Surrogate-model predictions

CaO(100) on a Cu₂ZnSnS₄(001) substrate by surrogate r2SCAN+rVV10 → work of separation 1 J m-2
Pnma Ir3Si4(100) on Pm-3m TmAu(100) by surrogate r2SCAN+rVV10 → work of separation 3.7 J m-2